Task: estimate the ML-r2SCAN+rVV10 result for Be₃PoTe₂ in #5.
Answer: effective mass (holes) 0.42 mₑ

Q: What does ML-r²SCAN give for AgFeAl₃Rb₂F₁₅ in #225?
A: The effective mass (holes) is 26.6 mₑ.

Task: estimate the ML-r2SCAN+rVV10 result for Zn₂Y₂Se₅ in #20.
Answer: effective mass (holes) 0.68 mₑ

Task: estimate the ML-r²SCAN result for InCs₃F₆ in #167.
Answer: effective mass (holes) 15.5 mₑ

Q: What does ML-r2SCAN+rVV10 give for Al₂AgLiCl₈ in #147?
A: The effective mass (holes) is 8.2 mₑ.

Q: What does ML-r2SCAN+rVV10 give for LiBiSe2 in P3m1?
A: The effective mass (holes) is 0.97 mₑ.

Q: What does ML-r²SCAN give for CaLaTeF3 in P4/nmm?
A: The effective mass (holes) is 0.64 mₑ.

Q: What does ML-r²SCAN give for Ba₂O₅S in #12?
A: The effective mass (holes) is 2.83 mₑ.

Task: estimate the ML-r2SCAN+rVV10 result for HgNa₄Sb₂ in #166.
Answer: effective mass (holes) 0.91 mₑ

Task: estimate the ML-r2SCAN+rVV10 result for B₈H₁₃NO₆ in #4.
Answer: effective mass (holes) 11.1 mₑ

Q: What does ML-r²SCAN give for Rb₂CuCl₄·2H₂O in #136?
A: The effective mass (holes) is 3.9 mₑ.

Q: What does ML-r2SCAN+rVV10 give for InKCl₄ in #88?
A: The effective mass (holes) is 8.1 mₑ.

Q: What does ML-r2SCAN+U give for CaAl2ThO6 in Pmn21?
A: The effective mass (holes) is 2.39 mₑ.

Q: What does ML-r²SCAN give for Na₉K₃H₂Cl₁₀ in #4?
A: The effective mass (holes) is 14.2 mₑ.

Q: What does ML-r2SCAN+U give for PtLa₃B₂O₉ in #165?
A: The effective mass (holes) is 9.2 mₑ.

Q: What does ML-r²SCAN give for Ba2SrAs2 in F222?
A: The effective mass (holes) is 0.97 mₑ.

Task: estimate the ML-r²SCAN result for Ag₄GeS₄ in #5.
Answer: effective mass (holes) 1.12 mₑ

Task: estimate the ML-r²SCAN result for Sr2ZnSeO6 in P63/mmc.
Answer: effective mass (holes) 1.86 mₑ

Q: What does ML-r2SCAN+rVV10 give for NiGeIr₂S₆ in #83?
A: The effective mass (holes) is 1.19 mₑ.

Q: What does ML-r2SCAN+U give for FeMnF₅ in #15?
A: The effective mass (holes) is 3.3 mₑ.

Q: What does ML-r2SCAN+rVV10 give for La3ScTe6 in R-3?
A: The effective mass (holes) is 1.04 mₑ.

Task: estimate the ML-r2SCAN+U result for ZrScCoO₅ in #14.
Answer: effective mass (holes) 5.9 mₑ

Task: estimate the ML-r²SCAN result for Cr₂YKO₈ in #164.
Answer: effective mass (holes) 3.7 mₑ

Task: estimate the ML-r2SCAN+rVV10 result for C₁₆H₁₈N₂O₉ in #1.
Answer: effective mass (holes) 11.2 mₑ